# Values estimated by a neural network for materials that may not exist (not calculations)

crystal	space group	system	functional	result
Bi2(CN2)NCl	Cmmm	-	ML-r²SCAN	ε(0) 46.4
PtRh3Ca2As4	No. 115	-	ML-r²SCAN	Drude plasma frequency 3.88 eV
F dissolved in Al at 650 K	-	-	ML-r²SCAN	Gibbs free energy of grain boundary segregation -0.74 eV
C7H7N2TbO8	No. 2	-	ML-r2SCAN+rVV10	hole effective mass mh* 11.6 m_0
GaNb4Ti10	No. 12	-	ML-r²SCAN	predicted band-gap energy 0.00 eV
AuGaHoNdO6	No. 11	-	ML-r²SCAN	ε(0) 16.0
Sc5KS8	No. 8	(40-1)-oriented surface	ML-r²SCAN	surface energy γ 0.51 J m-2
P4mm PbTiO3(210) with a F-43m AlP(100) overlayer	-	-	ML-r2SCAN+rVV10 with HSE06 band edges	valence-band offset (AlP minus PbTiO3) 1.23 eV